Estimates, from a fitted model

# ML-estimated smallest direct gap [eV]; ML-estimated high-frequency permittivity
Si0.6Ge0.4O2: 7.0 2.57
RbAlCdTe3: 2.3 5.7
Ge2MnO6: 2.9 5.3
S3Cl2: 3.1 4.11
Zn2.75Mg0.25As2: 0.9 12.9
TlHg9Te6Br7: 2.2 6.6
K4Ba3Te5: 2.9 4.44
trigonal ScCuSe2 [P3m1]: 1.7 9.1